# Predictions of a model fitted to DFT (not simulated directly)

Compound	Space group	System	Theory	Remark	Result
TiVC	I-42d	-	ML-PBEsol	-	electrical resistivity at 300 K 31.8 uOhm cm
LiHgTe2	R-3m	-	ML-r2SCAN+rVV10	-	estimated bandgap 0.00 eV
a-TaO2.14N0.24/InP gate stack	-	-	ML-r2SCAN with hybrid band edges	a learned potential made the glass; this method failed a lab check	ΔEc (Ta1O2.14N0.24 relative to InP) 1.66 eV
Rb3ZrF7	P4/mbm	-	ML-r2SCAN+U	-	ΔEf -3.57 eV per atom
Y6SiTe3S2	C2/m	-	ML-r2SCAN+rVV10	-	ΔEf -1.78 eV per atom
Hf3Sn	P42/n	(310) slab	ML-r2SCAN+rVV10	-	WF 3.91 eV
Bi2H21WC30O15	P-1	-	ML-r2SCAN	-	high-frequency dielectric constant ε∞ (r2SCAN) 3.51
SrSi7N10	Pc	Li_Sr defect	ML-HSE06	further charges may be stable	acceptor level (-/0) above Ev 0.71 eV